Estimates, from a fitted model

ML-estimated bandgap [eV]
NaPPbS4: 2.60
Sr2CrReO5.4Si0.6: 0.81
YPS2O8: 6.56
Sr0.32Ca0.68AgAs: 0.47
ordered TlSe0.5S1.5: 1.69
SmTiCl0.6F0.4O3: 3.50
ZnSc1.1Ga0.9O4: 4.67
Rb19B3CCl12O9: 4.43
Y2SiSe5: 1.88
SICl7: 2.59
Ge3.9Si0.1TeSe3: 0.81
As3Ru2: 0.68
In0.2Ga0.8Sb: 0.54
RbSbP2S6: 2.85
Rb0.2Cs0.8Ag0.84Br3: 1.33
NaZnIn6Sb2P5: 0.81
ZnH8Br2O10: 5.11
Cs1.25K0.75VAgS4 (Fddd): 1.76
La0.6Ce0.4WN3: 1.24
MnNa2Si2Se6: 2.35
ReO4: 3.79
GaV4Se6.4Te1.6: 0.16
La2GeTe5: 0.39
Ba3Fe2(PO4)4: 2.63